Estimates, from a fitted model

ML-estimated room-temperature resistivity [μΩ cm]
Eu0.1Yb0.9: 48.9
RbNi1.99Rh0.01Se2: 208
Cu3Pt0.02Pd0.98N: 50.1
Sn4Cu3: 16.8
Co6Ni16P7: 99
SnAs2: 59
YbPd2: 39.1
Hf0.8Ti0.2C0.87: 37.5
ErGe2Pd2: 39.1
Ce2Ga3Ir: 129
S2Pd3Pb5: 81
Li12PrRu4: 52
NaSc3N: 133
ZrVGeC: 50
Ba3Pt4Mg13: 47.4
Ti2Si: 38.8